Estimated by a model fitted to DFT

With surrogate r²SCAN+rVV10, we obtain for Ni$_{3}$N (10-11)/hexagonal Co (10-11) a separation work of 4 J/m². Calculations on Ti$_{5}$Si$_{3}$ (10-11)/LaRh$_{2}$ (110) with surrogate r²SCAN+rVV10 yield a separation work of 4.1 J/m². Calculations on AlAs (100)/PdS$_{2}$ (001) with surrogate r²SCAN+rVV10 yield a separation work of 0.6 J/m². With surrogate r²SCAN+rVV10, we obtain for Ge (100)/SrTiO$_{3}$ (110) a separation work of 1.1 J/m². With surrogate r²SCAN+rVV10, we obtain for trigonal SiO$_{2}$ (01-11)/Li$_{2}$CN$_{2}$ (101) a separation work of 1.4 J/m². Calculations on LaCu$_{2}$ (0001)/NiSi$_{2}$ (111) with surrogate r²SCAN+rVV10 yield a separation work of 2.9 J/m². Calculations on Fm-3m TaN(100) on Fm-3m ThP(100) with surrogate r²SCAN+rVV10 yield a separation work of 1.4 J/m². With surrogate r²SCAN+rVV10, we obtain for CuAl$_{2}$ (110)/Al$_{5}$C$_{3}$N (0001) (remark: this method failed a lab check: work of separation) a separation work of 1.1 J/m². With surrogate r²SCAN+rVV10, we obtain for P63/mmc Na3Sb(0001) on Pnma GeS(100) a separation work of 0.5 J/m². Calculations on TaO$_{2}$ (110)/PtTe (0001) with surrogate r²SCAN+rVV10 yield a separation work of 0.6 J/m². With surrogate r²SCAN+rVV10, we obtain for Mg(0001) on TiSi2(010) (C49 structure) (remark: this method has passed no lab check, and failed one on pairs that react) an ideal work of separation (W$_{sep}$) of 1.8 J/m². Calculations on NiGe (101)/ZnSe (110) with surrogate r²SCAN+rVV10 (remark: this method failed a lab check: work of separation) yield a separation work of 1 J/m².